Calculated results with some random noise added

alpha-aluminum oxide [R-3c, No. 167], vacancy–gallium complex (VAl–GaAl)
functional: approximate HSE06
remark: Ga_Al–v_Al can rearrange into a lower defect; v_Al can rearrange into a lower defect
binding energy for neutral pair from neutral constituents (isolated defects minus complex): -0.45 eV

monoclinic hafnia, niobium–magnesium complex (NbHf–MgHf)
functional: approximate HSE06
binding energy for neutral pair from neutral constituents (isolated defects minus complex): 2.91 eV

4H-silicon carbide, oxygen–beryllium complex (O_i–Be_Si)
functional: approximate HSE06
remark: Be_Si–O_i can rearrange into a lower defect
binding energy for p-type limit, E_F = E_v (isolated defects minus complex): 2.64 eV

monoclinic IGZO [P2/m, No. 10], oxygen–tungsten complex (O_i–W_In), ordered alloy
functional: approximate HSE06
binding energy for (W_In–O_i)^+ formed from W_In^+ + O_i^0 (isolated defects minus complex): 1.71 eV

alpha-quartz SiO2 [P3221], Ga on Si's site next to Ge on Si's site
functional: approximate HSE06
binding energy for neutral pair from neutral constituents (isolated defects minus complex): 0.05 eV